compound & symmetry & functional & remark & result \\
\hline
Ba2PdTm & R3m & ML-optB86b-vdW & 4f levels left out & estimated band gap 0.00 eV \\
Ca2SnO(VO4)2 & Cc & ML-DFT-HSE06 & - & electronic permittivity 3.67 \\
70.1ZrO2-18.2Ta2O5-11.7Y2O3 glass (mol%) & - & ML-r2SCAN+rVV10 & a learned potential made the glass & density 6.33 g/cm³ \\
Ge31As18Se32Sb19 glass & - & ML-r2SCAN+D3 & a learned potential made the glass & estimated gap without tail states 1.21 eV \\